Estimates for ideal, clean interfaces

{"compound": "VIr3(111) deposited on MnIr(101)", "method": "estimated r2SCAN+rVV10", "work of separation [J m⁻²]": 5.63}
{"compound": "ScTe(10-10) deposited on RbSmS2(0001)", "method": "estimated r2SCAN+rVV10", "remark": "this method failed a lab check: work of separation", "work of separation [J m⁻²]": 0.28}
{"compound": "LaCd(100) deposited on Cs2Se3(010)", "method": "estimated r2SCAN+rVV10", "remark": "this method failed a lab check: work of separation", "work of separation [J m⁻²]": 1.95}
{"compound": "Ga(010) on VC(001) (rock salt structure)", "method": "estimated r2SCAN+rVV10", "remark": "this method has passed no lab check, and failed one on pairs that react", "work of separation [J m⁻²]": 1.54}
{"compound": "P6/mmm ThNi2(10-10) on P213 PdGa(110)", "method": "estimated r2SCAN+rVV10", "work of separation [J m⁻²]": 3.74}
{"compound": "hexagonal GaN(11-20) deposited on InPO4(011)", "method": "estimated r2SCAN+rVV10", "work of separation [J m⁻²]": 1.08}
{"compound": "I41/amd Sn(100) on I4122 CdAs2(110)", "method": "estimated r2SCAN+rVV10", "remark": "this method failed a lab check: work of separation", "work of separation [J m⁻²]": 0.81}
{"compound": "SrGa4(112) deposited on MnO2(100)", "method": "estimated r2SCAN+rVV10", "remark": "this method failed a lab check: work of separation", "work of separation [J m⁻²]": 1.71}
{"compound": "BaMoO3(110) deposited on WS2(0001)", "method": "estimated r2SCAN+rVV10", "remark": "this method failed a lab check: work of separation", "work of separation [J m⁻²]": 0.45}
{"compound": "Ca3SnO(110) deposited on cubic CuI(110)", "method": "estimated r2SCAN+rVV10", "work of separation [J m⁻²]": 0.88}
{"compound": "NiB(010) deposited on Mg3Sb2(10-11)", "method": "estimated r2SCAN+rVV10", "remark": "this method failed a lab check: work of separation", "work of separation [J m⁻²]": 1.08}
{"compound": "MgTiO3(01-12) deposited on ZnSnF6(01-12)", "method": "estimated r2SCAN+rVV10", "work of separation [J m⁻²]": 1.21}